Estimates, from a fitted model

As1 Ni1 S3 is described by an ML-estimated ionisation energy of 5.64 eV.